Estimated by a model fitted to DFT

Compound & Method & Remark & Work of separation per unit area [J m-2] \\
\hline
hexagonal TaS$_2$(0001) with a β′-NbRu(101) overlayer & surrogate r²SCAN+rVV10 & - & 2.47 \\
bcc W(111) with a trigonal Co$_2$AlSi$_2$(0001) overlayer & surrogate r²SCAN+rVV10 & - & 4.43 \\
C2/m Gd3BiO3(20-1) on P-3m1 AgScSe2(10-10) & surrogate r²SCAN+rVV10 & - & 1.48 \\
cubic ZnSe(110) with a cubic Nb$_3$Al$_2$C(110) overlayer & surrogate r²SCAN+rVV10 & this method failed a lab check: work of separation & 1.61 \\
C15 ZrW$_2$(111) with a tetragonal TiAlN$_2$(001) [rock salt (100)] overlayer & surrogate r²SCAN+rVV10 & - & 3.51 \\
Cmcm CaAg(111) on Pnma Sr2Ge(100) & surrogate r²SCAN+rVV10 & this method failed a lab check: work of separation & 0.89 \\
Pm-3m NdB6(111) on Pm-3m YPt3(100) & surrogate r²SCAN+rVV10 & - & 3.25 \\
orthorhombic Pb$_2$OClF(010) with a cubic GaAs(100) overlayer & surrogate r²SCAN+rVV10 & - & 1.14 \\